Surrogate-model predictions

α-quartz SiO2, Sn on Si's site next to a vacancy of O / estimated HSE06 (remark: shallow levels aren't counted) / E(+2/0) − E_VBM 2.13 eV
o-HfO2 in Pca21, sulfur substituting for oxygen paired with tungsten in place of one hafnium atom / ML-estimated HSE06 (remark: shallow levels aren't counted) / transition level above valence band (-4/-5) 5.88 eV
bixbyite In2O3 in Ia-3, nearest-neighbour configuration of a single Co interstitial and B occupying one In site / estimated HSE06 (remark: shallow levels aren't counted) / energy of the +3/+2 transition above the valence band top 1.12 eV
3C-SiC in F-43m, Ca on Si's site next to a vacancy of C / surrogate HSE06 (remark: shallow levels aren't counted) / +1/0 level relative to the VBM 0.57 eV
monoclinic ZrO2, W occupying one Zr site next to one In atom in place of a host Zr atom / surrogate HSE06 (remark: shallow levels aren't counted) / E(-1/-2) − E_VBM 5 eV
silicon, Al_Si substitutional defect with Mn at an interstitial site as its nearest neighbour / ML-estimated HSE06 (remark: shallow levels aren't counted) / transition level above valence band (+1/0) 0.88 eV
alpha-Al2O3, Mg replacing an Al atom next to a Mn_i interstitial / ML-estimated HSE06 (remark: shallow levels aren't counted) / thermodynamic charge transition level (+2/+1) from the valence band 2.2 eV
alpha-GaN, Hf on Ga's site next to interstitial N / ML-estimated HSE06 (remark: shallow levels aren't counted) / transition level above valence band (+1/0) 1.7 eV
zinc-blende GaAs, single Ga atom replacing As next to the C_As substitutional defect / surrogate HSE06 (remark: shallow levels aren't counted) / (-2/-3) level measured from the valence band maximum 1.07 eV
wurtzite AlN, Zn substituting for Al next to interstitial N / ML-estimated HSE06 (remark: shallow levels aren't counted) / transition level for +2/+1 relative to the VBM 0.92 eV